Estimates, from a fitted model

ML-estimated band-gap energy [eV]:
LaMoN3 1.08
Ba6 Er2 Sr4 Te13 2.32
As4 Ce1 K1 Si2 1.06
ordered In0.875Al0.125P 1.67
Lu0.3Ga1.7O3 4.84
trigonal Ca1.8Ni1.2S2Se (space group #164) 0.89
C2 Mn1 N2 O2 4.59
Al2 Mn1 Pb1 S5 2.53
Ag3 Ba2 Li1 S5 1.35
Mn0.08O2Ti0.92 2.96
Ag9 Rb4 S12 Zr4 1.99
AlAs0.94Sb0.06 2.01
YAgGe0.04P1.96Se6 1.88
YbAs4HO12 3.93
K0.4Na0.6GaGe2O6 4.89
K2Fe0.95Hg0.05P2S6 2.11
LiCl0.15Br0.85 7.37
Ag12 As4 S13 2.05
Ga1 Mg4 P6 Rb3 Sr2 1.81
Be1 Ga2 Ge1 Se6 2.44
Rb0.8Na0.2Br 6.67
Cu1 Rb3 S9 Te1 1.92
Nd3Ge0.2Si0.8S6Cl 2.80
triclinic KCu0.08Ag1.92SbS3 (space group #2) 2.04
Co1 Fe1 O2 2.52
Cs0.16K1.84CoCl4 3.69
Na1 Pt2 Se6 Yb1 0.76
Ge0.91Sn0.09 0.49
Ca4.75Eu0.25Bi3 0.58
Ge0.75Ti0.25O2 3.57
K1.5Li1.5N 1.39
Ag1 Ca1 La1 Se3 2.23